Learned estimates of DFT results for materials that may not exist (not first-principles results).

Q: What does ML-HSE06 give for O38H32As2 (#5)?
A: The estimated smallest direct band-gap energy Eg,dir is 4.02 eV.

Q: What does ML-r²SCAN give for Rh3Ir2In6La3 (#38)?
A: The zero-point vibrational energy is 20.2 meV per atom.